Rough figures, taken from calculations and perturbed at random

* 4H-SiC (P6₃mc), nearest-neighbor Mg_{Si}–Sc_{Si} pair: approximate HSE06 (-2/-3) level relative to the valence band maximum 1.84 eV
* alpha-quartz SiO₂ (P3₂21), nearest-neighbor Al_{Si}–Hf_{Si} pair: approximate HSE06 association energy (neutral pair from neutral constituents, > 0 is attractive) 0.39 eV
* beta-Ga2O3 (C2/m), Be on Ga's site next to Ca on Ga's site: approximate HSE06 association energy ((Be_{Ga}–Ca_{Ga})′ from Be_{Ga}× + Ca_{Ga}′, > 0 is attractive) 0.8 eV
* w-AlN, nearest-neighbor C_{N}–Hf_{Al} pair: approximate HSE06 (0/-1) level relative to the valence band maximum 5.65 eV
* Si-I, nearest-neighbor Sb_{Si}–Sn_{Si} pair: approximate HSE06 association energy (neutral pair from neutral constituents, > 0 is attractive) 0 eV
* hexagonal GaN, nearest-neighbor Mn_{Ga}–Fᵢ pair: approximate HSE06 (remark: Mn_Ga–F_i can rearrange into a lower defect; F_i can rearrange into a lower defect) association energy (neutral pair from neutral constituents, > 0 is attractive) 1.58 eV
* zincite (ZnO), nearest-neighbor Li_{Zn}–V_{Zn} pair: approximate HSE06 (-1/-2) level's depth below the conduction band minimum 1.38 eV
* HfZrO4 (Pc), Al on Hf's site next to F on O's site, an ordered alloy: approximate HSE06 (0/-1) level relative to the valence band maximum 5.33 eV
* α-quartz GeO₂, interstitial Cr diffusion, q=+2, unpaired electrons: 4: approximate r2SCAN [0 0 1] migration barrier 0.65 eV
* monoclinic ZrO₂, nearest-neighbor Ge_{Zr}–Mg_{Zr} pair: approximate HSE06 (-2/-4) level relative to the valence band maximum 4.1 eV
* monoclinic HfO₂ (P2₁/c), nearest-neighbor Ti_{Hf}–Nᵢ pair: approximate HSE06 (remark: Ti_Hf–N_i(+5) may not be converged; Ti_Hf–N_i can rearrange into a lower defect) (+5/+3) level's depth below the conduction band minimum 6.25 eV